# Machine-learning estimates (not simulated directly)

With ML-r2SCAN+rVV10 with HSE06 band edges, we obtain for the PbClF(001)/Bi2O2Te(101) heterojunction a valence offset (film less substrate) of -3.78 eV.
With ML-r2SCAN+rVV10 with HSE06 band edges, we obtain for F-43m AlSb(110) on P63/mmc MoTe2(0001), fit 2 a valence offset (film less substrate) of 0.08 eV.
With ML-r2SCAN+rVV10 with HSE06 band edges, we obtain for the LiF(100)/monoclinic Ga2O3(100) heterojunction a valence offset (film less substrate) of -2.40 eV.
With ML-r2SCAN+rVV10 with HSE06 band edges, we obtain for Fm-3m AgBr(100) on Cm InGa3N4(010) [wurtzite (11-20)] a valence offset (film less substrate) of -0.03 eV.
Calculations on the Pb2O3(100)/Ca3WO6(010) heterojunction, fit 2 with ML-r2SCAN+rVV10 with HSE06 band edges yield a valence offset (film less substrate) of 1.24 eV.
Calculations on the TiS3(001)/BaHBr(001) heterojunction with ML-r2SCAN+rVV10 with HSE06 band edges yield a valence offset (film less substrate) of 0.41 eV.
With ML-r2SCAN+rVV10 with HSE06 band edges, we obtain for the RbHoO2(10-14)/hexagonal BN(0001) heterojunction (remark: 4f levels left out) a valence offset (film less substrate) of 1.88 eV.
Calculations on Pmc21 InGaN2(100) [wurtzite (11-20)] on Pm-3m K3OI(100) with ML-r2SCAN+rVV10 with HSE06 band edges yield a valence offset (film less substrate) of 0.96 eV.
Calculations on P3121 BaZnO2(10-10) on P-4m2 AlInP2(100) [zincblende (110)] with ML-r2SCAN+rVV10 with HSE06 band edges yield a valence offset (film less substrate) of -1.52 eV.
With ML-r2SCAN+rVV10 with HSE06 band edges, we obtain for the In2Ge2O7(010)/SrGeTeO6(11-20) heterojunction, fit 2 a valence offset (film less substrate) of 0.38 eV.
Calculations on the RbIO3(11-20)/Ge(111) heterojunction with ML-r2SCAN+rVV10 with HSE06 band edges yield a valence offset (film less substrate) of -2.97 eV.
Calculations on Fm-3m CaTe(100) on P63mc ZnS(10-10) [4H polytype] with ML-r2SCAN+rVV10 with HSE06 band edges yield a valence offset (film less substrate) of 1.17 eV.